Machine-learning estimates, not calculations

Crystal & Symmetry & System & Method & Remark & Result \\
\hline
InGaZnO4 & P2/m & W on Ga's site next to Zr on Ga's site, an ordered alloy & estimated HSE06 hybrid DFT & - & complex binding energy (energy released on pairing) for (W(Ga)-Zr(Ga))^+3 from W(Ga)^+2 + Zr(Ga)^+1 -0.44 eV \\
sapphire (aluminum(III) oxide) & - & Y(Al)-Li(Al) complex & ML-estimated HSE06 hybrid DFT & shallow levels aren't counted & (-2/-1) defect level above the top of the valence band 1.76 eV \\
zinc-blende GaAs & F-43m & As on Ga's site next to P on Ga's site & surrogate HSE06 hybrid DFT & shallow levels aren't counted & (+2/+3) defect level above the top of the valence band 0.02 eV \\
baddeleyite-type hafnium(IV) oxide & - & Ti(Hf)-Hf(O) complex & ML-HSE06 hybrid DFT & - & complex binding energy (energy released on pairing) for (Hf(O)-Ti(Hf))^0 from Hf(O)^+1 + Ti(Hf)^-1 1.92 eV \\
β-Si3N4 & P63/m & C on Si's site next to Lu on Si's site & estimated HSE06 hybrid DFT & shallow levels aren't counted & (0/+1) defect level above the top of the valence band 0.49 eV \\
aluminium nitride & - & N(i)-Zn(Al) complex & estimated HSE06 hybrid DFT & shallow levels aren't counted & (0/+1) defect level above the top of the valence band 1.23 eV \\
bixbyite scandium sesquioxide & - & Na(i)-Zr(Sc) complex & estimated HSE06 hybrid DFT & shallow levels aren't counted & (0/+2) defect level above the top of the valence band 4.81 eV \\
MgO & Fm-3m & Nb migration by the vacancy mechanism, rock-salt, on Mg's site, paired with a vacancy of Mg, charge -1 & ML-estimated r2SCAN meta-GGA & - & migration barrier 3.21 eV \\
bromellite (beryllium monoxide) & - & K(i)-H(i) complex & estimated HSE06 hybrid DFT & - & complex binding energy (energy released on pairing) for neutral pair from neutral constituents 5.43 eV \\
monoclinic zirconium(IV) oxide & - & defect pair of vanadium in an interstitial position and a beryllium substitutional on zirconium & ML-HSE06 hybrid DFT & - & complex binding energy (energy released on pairing) for (Be(Zr)-vanadium(i))^0 from Be(Zr)^-2 + vanadium(i)^+2 2.29 eV \\
3C-carborundum & - & diffusion of interstitial manganese, neutral charge state & ML-HSE06 hybrid DFT & - & migration barrier 2.11 eV \\
α-quartz silicon(IV) oxide & P3_221, #154 & defect pair of vanadium in an interstitial position and a carbon substitutional on oxygen & ML-predicted HSE06 hybrid DFT & shallow levels aren't counted & (-1/0) defect level above the top of the valence band 5.77 eV \\
beta-Ga2O3 & C2/m & S on O's site next to Ta on Ga's site & surrogate HSE06 hybrid DFT & - & complex binding energy (energy released on pairing) for (S(O)-Ta(Ga))^+2 from S(O)^0 + Ta(Ga)^+2 -0.37 eV \\
cubic diindium trioxide & - & Zr(In)-As(O) complex & surrogate HSE06 hybrid DFT & - & complex binding energy (energy released on pairing) for (As(O)-Zr(In))^+4 from As(O)^+3 + Zr(In)^+1 -1.03 eV \\
cassiterite (tin(IV) oxide) & - & Nb(Sn)-Na(Sn) complex & estimated HSE06 hybrid DFT & shallow levels aren't counted & (-1/0) defect level above the top of the valence band 0.86 eV \\
diamond-cubic carbon & - & diffusion of interstitial oxygen, neutral charge state & estimated r2SCAN meta-GGA & - & migration barrier 3.51 eV \\